Task: estimate the ML model of a dielectric-dependent hybrid+SOC result for the PbZrO3/Ba0.5Sr0.5ZrO3 heterojunction on Ba0.5Sr0.5HfO3(001) (remark: this method failed a lab check).
Answer: conduction band offset Ec(Ba0.5Sr0.5ZrO3) − Ec(PbZrO3) 0.96 eV

Task: estimate the ML model of a dielectric-dependent hybrid+SOC result for the K0.5Ag0.5NbO3/PbZrO3 heterojunction on NdScO3(001) (remark: this method failed a lab check).
Answer: conduction band offset Ec(PbZrO3) − Ec(K0.5Ag0.5NbO3) 1.14 eV

Task: estimate the ML model of a dielectric-dependent hybrid+SOC result for the β-AlIn0.25Ga0.75O3/β-Al0.5In0.25Ga1.25O3 heterojunction on β-Ga2O3(010) (remark: this method failed a lab check).
Answer: conduction band offset Ec(β-Al0.5In0.25Ga1.25O3) − Ec(β-AlIn0.25Ga0.75O3) -0.40 eV

Task: estimate the ML model of a dielectric-dependent hybrid+SOC result for the K0.5Ag0.5Nb0.5Sb0.5O3/BaSnO3 heterojunction on SrTiO3(001) (remark: this method failed a lab check).
Answer: conduction band offset Ec(BaSnO3) − Ec(K0.5Ag0.5Nb0.5Sb0.5O3) -1.00 eV

Task: estimate the ML model of a dielectric-dependent hybrid+SOC result for the La0.5Bi0.5Al0.25Sc0.75O3/NaNbO3 heterojunction on Sr0.5Pb0.5SnO3(001) (remark: this method failed a lab check).
Answer: conduction band offset Ec(NaNbO3) − Ec(La0.5Bi0.5Al0.25Sc0.75O3) -1.08 eV

Task: estimate the ML model of a dielectric-dependent hybrid+SOC result for the β-Al0.25In0.25Ga1.5O3/β-AlIn0.25Ga0.75O3 heterojunction on β-Al0.5Ga1.5O3(−201) (remark: this method failed a lab check).
Answer: conduction band offset Ec(β-AlIn0.25Ga0.75O3) − Ec(β-Al0.25In0.25Ga1.5O3) 0.53 eV

Task: estimate the ML model of a dielectric-dependent hybrid+SOC result for the SrZr0.75Sn0.25O3/CaTiO3 heterojunction on BaZr0.5Sn0.5O3(001) (remark: this method failed a lab check).
Answer: conduction band offset Ec(CaTiO3) − Ec(SrZr0.75Sn0.25O3) -2.04 eV

Task: estimate the ML model of a dielectric-dependent hybrid+SOC result for the β-(Al0.625Ga0.375)2O3/β-(Al0.375Ga0.625)2O3 heterojunction on β-Al1.25In0.25Ga0.5O3(010) (remark: this method failed a lab check).
Answer: conduction band offset Ec(β-Al0.75Ga1.25O3) − Ec(β-Al1.25Ga0.75O3) -0.54 eV

Task: estimate the ML model of a dielectric-dependent hybrid+SOC result for the K0.5Ag0.5Ta0.5Nb0.5O3/KTaO3 heterojunction on SrTiO3(001) (remark: this method failed a lab check).
Answer: conduction band offset Ec(KTaO3) − Ec(K0.5Ag0.5Ta0.5Nb0.5O3) 0.29 eV

Task: estimate the ML model of a dielectric-dependent hybrid+SOC result for the SrSnO3/Sr0.5Pb0.5Hf0.75Ge0.25O3 heterojunction on SrTiO3(001) (remark: this method failed a lab check).
Answer: conduction band offset Ec(Sr0.5Pb0.5Hf0.75Ge0.25O3) − Ec(SrSnO3) 1.01 eV

Q: What does an ML model of a dielectric-dependent hybrid+SOC give for the β-Al0.5In0.25Ga1.25O3/β-Al1.5In0.25Ga0.25O3 heterojunction on β-AlGaO3(−201) (remark: this method failed a lab check)?
A: The conduction band offset Ec(β-Al1.5In0.25Ga0.25O3) − Ec(β-Al0.5In0.25Ga1.25O3) is 0.76 eV.

Q: What does an ML model of a dielectric-dependent hybrid+SOC give for PbTiO3/Ba0.5Ca0.5Zr0.25Hf0.75O3 on SrZr0.75Sn0.25O3(001) (remark: this method failed a lab check)?
A: The conduction band offset Ec(Ba0.5Ca0.5Zr0.25Hf0.75O3) − Ec(PbTiO3) is 2.16 eV.

Task: estimate the ML model of a dielectric-dependent hybrid+SOC result for the La0.5Y0.5LuO3/NaSbO3 heterojunction on KNbO3(001) (remark: this method failed a lab check).
Answer: conduction band offset Ec(NaSbO3) − Ec(La0.5Y0.5LuO3) -4.04 eV

Task: estimate the ML model of a dielectric-dependent hybrid+SOC result for SrSnO3/Ba0.5Pb0.5HfO3 on K0.5Ag0.5Ta0.75Sb0.25O3(001) (remark: this method failed a lab check).
Answer: conduction band offset Ec(Ba0.5Pb0.5HfO3) − Ec(SrSnO3) 0.67 eV

Q: What does an ML model of a dielectric-dependent hybrid+SOC give for the NaTaO3/KTaO3 heterojunction on BiAl0.75Sc0.25O3(001) (remark: this method failed a lab check)?
A: The conduction band offset Ec(KTaO3) − Ec(NaTaO3) is -0.51 eV.

Q: What does an ML model of a dielectric-dependent hybrid+SOC give for the BaZr0.25Hf0.75O3/LaScO3 heterojunction on SrHf0.75Sn0.25O3(001) (remark: this method failed a lab check)?
A: The conduction band offset Ec(LaScO3) − Ec(BaZr0.25Hf0.75O3) is 0.95 eV.

Q: What does an ML model of a dielectric-dependent hybrid+SOC give for the SrZr0.5Ti0.5O3/Y0.5Bi0.5ScO3 heterojunction on SrTiO3(001) (remark: this method failed a lab check)?
A: The conduction band offset Ec(Y0.5Bi0.5ScO3) − Ec(SrZr0.5Ti0.5O3) is 0.70 eV.

Q: What does an ML model of a dielectric-dependent hybrid+SOC give for the SrHf0.5Ti0.5O3/Ba0.5Sr0.5Sn0.75Ge0.25O3 heterojunction on NdScO3(001) (remark: this method failed a lab check)?
A: The conduction band offset Ec(Ba0.5Sr0.5Sn0.75Ge0.25O3) − Ec(SrHf0.5Ti0.5O3) is -1.66 eV.

Task: estimate the ML model of a dielectric-dependent hybrid+SOC result for the BaTiO3/BaTiO3 heterojunction on KTa0.75Sb0.25O3(001) (remark: this method failed a lab check).
Answer: conduction band offset Ec(second layer) − Ec(first layer) 0.01 eV

Q: What does an ML model of a dielectric-dependent hybrid+SOC give for the LaInO3/La0.5Y0.5ScO3 heterojunction on BaSnO3(001) (remark: this method failed a lab check)?
A: The conduction band offset Ec(La0.5Y0.5ScO3) − Ec(LaInO3) is 1.16 eV.

Task: estimate the ML model of a dielectric-dependent hybrid+SOC result for the β-Al0.25In0.25Ga1.5O3/β-Al0.75In0.5Ga0.75O3 heterojunction on β-Al0.25Ga1.75O3(010) (remark: this method failed a lab check).
Answer: conduction band offset Ec(β-Al0.75In0.5Ga0.75O3) − Ec(β-Al0.25In0.25Ga1.5O3) -0.05 eV

Q: What does an ML model of a dielectric-dependent hybrid+SOC give for β-Al0.25Ga1.75O3/β-In2O3 on β-Al0.5Ga1.5O3(−201) (remark: this method failed a lab check)?
A: The conduction band offset Ec(β-In2O3) − Ec(β-Al0.25Ga1.75O3) is -1.25 eV.

Q: What does an ML model of a dielectric-dependent hybrid+SOC give for the Ba0.5Pb0.5ZrO3/Ba0.5Pb0.5Hf0.75Ge0.25O3 heterojunction on Ba0.5Sr0.5Hf0.75Sn0.25O3(001) (remark: this method failed a lab check)?
A: The conduction band offset Ec(Ba0.5Pb0.5Hf0.75Ge0.25O3) − Ec(Ba0.5Pb0.5ZrO3) is 0.03 eV.

Task: estimate the ML model of a dielectric-dependent hybrid+SOC result for the β-(Al0.75In0.25)2O3/β-(Al0.375Ga0.625)2O3 heterojunction on β-Al0.5Ga1.5O3(010) (remark: this method failed a lab check).
Answer: conduction band offset Ec(β-Al0.75Ga1.25O3) − Ec(β-Al1.5In0.5O3) 0.03 eV